This document contains no calculations or measurements, only machine-learned estimates of what each named method would give. Some random noise has been added.

The relaxed interfacial work of separation for the CuZn(110)-on-fluorite-type CoSi2(111) interface carrying a sheet density of 2.0e14 F atoms per cm² (remark: this method has passed no lab check, and failed one on pairs that react), according to ML-predicted r2SCAN+rVV10, is 1.9 J/m2.
Using ML-predicted r2SCAN, we find that the minimum segregation energy (interface minus semiconductor interior, at the most favourable site) for the FeCo2Si/Si(110) interface with C at an interstitial site (remark: an idealized interface) is -2.26 eV.
Method: ML-predicted HSE06; property: binding energy (cost of moving the two defects far apart, all species neutral); structure: wurtzite GaN with Co at an interstitial site sitting right next to a single Hf interstitial; value: 1.8 eV.
With exchange and correlation described by ML-predicted r2SCAN, the segregation energy (energy change on moving the dopant from inside the semiconductor to its most stable interface site) for S occupying one Si site placed at the Sr5Ge3 (relaxed from COD 8101451)-on-SiGe(001) interface (remark: an idealized interface) is -1.8 eV.
For an interface holding an amount of S equivalent to 0.59 ML between Au(001) and scheelite-type LiYF4(112) (remark: not checked against measurements), the relaxed work of separation (impurity left on the energetically preferred surface) at the ML-predicted r2SCAN level of theory is 0.05 J/m2.
The total binding energy (fully separated minus clustered, neutral charge states throughout) that ML-predicted HSE06 assigns to a cluster of one Al and one C substituted next to a vacancy in germanium is about 0.7 eV.
When an interstitial Cu atom trapped by a vacancy decorated with three Sb on adjacent substitutional sites in Ge (Fd-3m) (remark: all defects neutral) is treated with ML-predicted HSE06, the stepwise interstitial binding energy is 2.7 eV.
Estimated segregation energy (final minus initial energy as the dopant leaves the semiconductor interior for the best interface site) for Sb occupying one Si site placed at the amorphous Hf0.9Si0.1O1.45N0.36-on-SiGe(001) interface (remark: an idealized interface; a learned potential made the glass) (ML-predicted r2SCAN): about -0.2 eV.
If you need the solute segregation energy (energy with the dopant at its preferred interface site less that with it in the semiconductor) for Ag at an interstitial site at the interface between La4Rh3 (relaxed from COD 1541074) and Si(111) (remark: an idealized interface), ML-predicted r2SCAN gives -2.35 eV.
Based on ML-predicted HSE06, the interstitial binding energy (relative to the existing neutral cluster and a distant neutral interstitial, positive if bound) for one Cr atom in an interstitial position added to a cluster of four Be substituted next to a vacancy in germanium is estimated at 1.59 eV.
For the pair stabilization energy (energy saved by combining two neutral defects into a neutral complex) of the nearest-neighbour pair of a vacancy on the O sublattice and the As_N substitutional defect in orthorhombic Si2N2O, ML-predicted HSE06 yields 0.5 eV.
Applied to a single F interstitial and a single S atom replacing As on neighbouring sites in InGaAs2 (P-4m2), ML-predicted HSE06 gives the pair binding strength (energy by which the neutral pair lies below its separate neutral constituents) as 1.4 eV.
Going by ML-predicted HSE06, the neutral-pair binding energy for interstitial Ni paired with one N atom in place of a host O atom at nearest-neighbour distance in rock-salt MgO should be about 4.42 eV.
Within the ML-predicted HSE06 approximation, the neutral binding energy (referenced to the two isolated neutral defects, positive if pairing is favoured) for Te at a site normally held by C and an empty Si lattice site in adjacent positions in the 4H-SiC lattice takes the value 7.9 eV.
If ML-predicted r2SCAN is used for a single Sn atom replacing Si at the Si(001) face beneath a layer of Cu2As (remark: an idealized interface), the resulting segregation energy (minimum dopant energy over interface sites minus its energy within the semiconductor) is -0.41 eV.
The ML-predicted r2SCAN data give the segregation energy per dopant atom for the Ta_i defect at an interface site in the amorphous La0.8Si0.2O1.6/Si(001) stack (remark: an idealized interface; a learned potential made the glass) as -0.2 eV.
The predicted binding energy (cost of moving the two defects far apart, all species neutral) for a substitutional Ni atom directly beside an interstitial Co atom in silicon, using ML-predicted HSE06, is about 1.8 eV.
